Machine-learning estimates, not calculations

Crystal & Functional & Remark & Ideal work of separation [J/m^2] \\
\hline
Pd₃S(001) (Cmcm) deposited on Se(10-10) (P3₁21) & ML-r2SCAN+rVV10 & this method failed a lab check: work of separation & 1.53 \\
Nb₄AlC₃(0001) (P6₃/mmc) deposited on Y₆WO₁₂(11-20) (R-3) & ML-r2SCAN+rVV10 & this method failed a lab check: work of separation & 1.43 \\
AlInAs₂(001) (P-4m2) [zincblende (100)] deposited on GaSb(100) (F-43m) & ML-r2SCAN+rVV10 & - & 1.94 \\
Pb(111) (Fm-3m) deposited on BaNbO₃(100) (Pm-3m) & ML-r2SCAN+rVV10 & - & 0.94 \\
Sc₂C(01-11) (P-3m1) deposited on Hf(10-10) (P6₃/mmc) & ML-r2SCAN+rVV10 & - & 2.8 \\
orthorhombic perovskite-type CaZrO₃(001)–Li(110) interface & ML-r2SCAN+rVV10 & this method failed a lab check: a work of adhesion's change between two substrates & 1.12 \\
YB₂(10-10) (P6/mmm) deposited on Cu(100) (Fm-3m) & ML-r2SCAN+rVV10 & - & 3.98 \\
I-43d Y2C3(110) on Pa-3 MgTe2(110) & ML-r2SCAN+rVV10 & this method failed a lab check: work of separation & 2.13 \\
Fm-3m Cs2PtCl6(110) on Fm-3m K2PtCl6(100) & ML-r2SCAN+rVV10 & - & 0.15 \\
Pb(111) (Fm-3m) deposited on Ge₂Sb₂Te₅(0001) (P-3m1) & ML-r2SCAN+rVV10 & this method failed a lab check: work of separation & 0.44 \\
YRh₂(111) (Fd-3m) deposited on Ni₃N(0001) (P6₃22) & ML-r2SCAN+rVV10 & - & 3.88 \\
V₅Si₃(100) (I4/mcm) deposited on Co₂B(101) (I4/mcm) & ML-r2SCAN+rVV10 & - & 4.89 \\
Fd-3m YRh2(100) on I4/mmm TiGa3(001) & ML-r2SCAN+rVV10 & - & 3.98 \\
Im-3m Mo(100) on Pnma TiB(001) & ML-r2SCAN+rVV10 & - & 7.09 \\
Ti₆O(10-10) (P-31c) deposited on CaTi₂O₄(001) (Cmcm) & ML-r2SCAN+rVV10 & - & 3.08 \\
CoAl(110) (Pm-3m) deposited on GdVO₄(100) (I4₁/amd) & ML-r2SCAN+rVV10 & this method failed a lab check: work of separation & 1.07 \\
Pnma TiSi(001) on R-3m As(0001) & ML-r2SCAN+rVV10 & - & 1.44 \\
P21212 Pd7Se4(010) on Fd-3m YRh2(100) & ML-r2SCAN+rVV10 & - & 3.25 \\
Im-3m W(100) on P6/mmm LaGa2(0001) & ML-r2SCAN+rVV10 & - & 3.75 \\
NbC(100) (Fm-3m) deposited on Mo(100) (Im-3m) & ML-r2SCAN+rVV10 & - & 5.6 \\
Cu₃Au(110) (Pm-3m) deposited on CuAlTe₂(110) (I-42d) & ML-r2SCAN+rVV10 & this method failed a lab check: work of separation & 1.39 \\
BaMoO₃(100) (Pm-3m) deposited on SiGe(110) (F-43m) & ML-r2SCAN+rVV10 & this method failed a lab check: work of separation & 1.79 \\
Ti₅Si₃(10-10) (P6₃/mcm) deposited on MgGeN₂(010) (Pna2₁) & ML-r2SCAN+rVV10 & this method failed a lab check: work of separation & 3.07 \\
Pd(100) (Fm-3m) deposited on Cu₂CdGeSe₄(001) (I-42m) & ML-r2SCAN+rVV10 & this method failed a lab check: work of separation & 1.74 \\